Crystal	Space group	Case	Theory	Remark	Result
melt-quenched amorphous Sn0.89Sb0.11	-	-	ML-r2SCAN with HSE06's shift	a learned potential made the glass; this method failed a lab check	predicted Tauc gap 0.37 eV
K2PtS2(011)/CuInSe2(110)	-	-	ML-r2SCAN+rVV10 with HSE06 band edges	-	band offset VBM(K2PtS2) − VBM(CuInSe2) 0.04 eV
Ti3Ir2Ge3	Cmcm	-	ML-r²SCAN	-	enthalpy of formation -0.67 eV per atom
C6H14Cl2N2O2Zn	P-1, no. 2	-	ML-r2SCAN+rVV10	-	hole effective mass 8.8 m0
glassy Se0.4Ga0.34S0.18Si0.08	-	-	ML-HSE	a learned potential made the glass	predicted band gap (tail states excluded) 2.74 eV
O3TiY	P2_1, no. 4	at 300 kelvin	ML-r2SCAN+U	-	isotope-pure lattice thermal conductivity (LTC) 5.3 W/(m K)
Fe9In8Sb2	P-1	(001) surface	ML-r²SCAN	-	workfunction 4.30 eV
GaInTiY	Pmmm, no. 47	-	ML-r²SCAN	-	plasma energy ħω_p 3.37 eV